1. Sn3CaGeS5 in C2/m, #12, v_Sn migration, ion charge: 2, path: the easiest: ML-r²SCAN+rVV10 on a learned potential's paths migration barrier 0.94 eV
2. MgLaBaSbO6 in Pc, #7, v_O migration, ion charge: -2, path: the easiest: ML-r²SCAN on a learned potential's paths migration barrier 0.59 eV
3. CaMoO4 in I41/a, O migration by the vacancy mechanism, charge: -2, path: the easiest: ML-r²SCAN on a learned potential's paths migration barrier 0.71 eV
4. VTlO3 in R-3, #148, Va_Tl migration, ion charge: 1, path: the easiest: ML-r²SCAN on a learned potential's paths migration barrier 0.55 eV
5. Be2Fe2Ba in I4/mmm, #139, Be_i diffusion, path: the easiest: ML-r²SCAN on a learned potential's paths migration barrier 0.78 eV
6. Ca5P3O12F in P63/m, #176, Ca_i diffusion, ion charge: 2, path: the easiest: ML-r²SCAN on a learned potential's paths migration barrier 1.19 eV
7. Mo3TiYLi3O9 in P4mm, #99, v_Y migration, ion charge: 3, path: the easiest: ML-HSE06 on a learned potential's paths migration barrier 2.88 eV
8. LaF3 in Pnma, #62, v_F migration, ion charge: -1, path: the easiest: ML-r²SCAN on a learned potential's paths migration barrier 0.18 eV